Estimates, from a fitted model

Columns: ML-estimated band-gap energy [eV]; ML-estimated average atomic volume [Å^3]; ML-estimated Debye temperature Θ_D [K]; ML-estimated room-temperature thermal conductivity [W/(cm K)]; ML-estimated static dielectric constant
Cr6Cd5Se12S2 | 1.06, 21.8, 232, 0.016, 14.0
TmP0.95As0.05O4 | 8.08, 11.66, 506, 0.075, 8.2
Er7V3S10O26 | 2.56, 14.20, 345, 0.021, 9.5
CoTa2O5.85N0.098P0.002 | 3.08, 11.38, 462, 0.032, 33.1
K0.96Tl0.04Ag3Se2 | 0.99, 24.1, 160, 0.0034, 13.7
O0.8Se0.2 | 4.05, 16.18, 194, 0.033, 4.79
tetragonal HgCl0.9O0.1 [#139] | 2.83, 26.4, 115, 0.0046, 17.6
TeAuClO5 | 2.37, 16.40, 203, 0.028, 6.9